Predictions of a model fitted to DFT for possibly hypothetical materials (not simulated directly).

Compound & Functional & n-type SBH [eV] \\
\hline
Cu3Au(111) on CuAlO2(01−12) (delafossite structure) & ML-r2SCAN+rVV10 with HSE06 band edges & 1.75 \\
W(110) on Ga2O3(11−20) (corundum structure) & ML-r2SCAN+rVV10 with HSE06 band edges & 0.45 \\
Ti (0001) on top of KMgF3 (110) (cubic perovskite type) & ML-r2SCAN+rVV10 with HSE06 band edges & 2.60 \\
V (110) on top of In2O3 (11−20) (corundum structure) & ML-r2SCAN+rVV10 with HSE06 band edges & -0.72 \\
Cu (001) on top of CaMoO4 (112) (scheelite type) & ML-r2SCAN+rVV10 with HSE06 band edges & 0.63 \\
Ru (0001) on top of KBr (001) (rock salt type) & ML-r2SCAN+rVV10 with HSE06 band edges & 2.16 \\
Fe (110) on top of ScPO4 (100) (zircon type) & ML-r2SCAN+rVV10 with HSE06 band edges & 2.08 \\
Hf (0001) on top of LaAlO3 (11−20) (rhombohedral perovskite type) & ML-r2SCAN+rVV10 with HSE06 band edges & 0.96 \\
Co (0001) on top of LaInO3 (100) (orthorhombic perovskite type) & ML-r2SCAN+rVV10 with HSE06 band edges & 1.37 \\
Ga(010) on SnO(001) (litharge structure) & ML-r2SCAN+rVV10 with HSE06 band edges & -0.24 \\
Tl (0001) on top of CaWO4 (001) (scheelite type) & ML-r2SCAN+rVV10 with HSE06 band edges & 0.81 \\
Rh (111) on top of ZrO2 (001) (baddeleyite structure) & ML-r2SCAN+rVV10 with HSE06 band edges & 1.75 \\
Ni (001) on top of BN (0001) (layered boron nitride structure) & ML-r2SCAN+rVV10 with HSE06 band edges & 2.82 \\
Pb (001) on top of NaCl (110) (rock salt type) & ML-r2SCAN+rVV10 with HSE06 band edges & 2.81 \\
Li (110) on top of TiO2-ended SrTiO3 (001) (cubic perovskite type) & ML-r2SCAN+rVV10 with HSE06 band edges & -0.15 \\
Ni(111) on LiYF4(101) (scheelite structure) & ML-r2SCAN+rVV10 with HSE06 band edges & 4.29 \\
Zr (0001) on top of LaPO4 (010) (monazite type) & ML-r2SCAN+rVV10 with HSE06 band edges & 2.60 \\
Y (0001) on top of GeO2 (110) (rutile structure) & ML-r2SCAN+rVV10 with HSE06 band edges & 0.30 \\
Pd (001) on top of MgTiO3 (0001) (ilmenite type) & ML-r2SCAN+rVV10 with HSE06 band edges & 2.52 \\
V(110) on YPO4(100) (zircon structure) & ML-r2SCAN+rVV10 with HSE06 band edges & 3.11 \\
Rh (001) on top of Hf-ended SrHfO3 (010) (orthorhombic perovskite type) & ML-r2SCAN+rVV10 with HSE06 band edges & 2.93 \\
Ti (0001) on top of LiF (001) (rock salt type) & ML-r2SCAN+rVV10 with HSE06 band edges & 4.61 \\
Zn (0001) on top of LiF (110) (rock salt type) & ML-r2SCAN+rVV10 with HSE06 band edges & 5.71 \\
Na (110) on top of PbWO4 (101) (scheelite type) & ML-r2SCAN+rVV10 with HSE06 band edges & 0.70 \\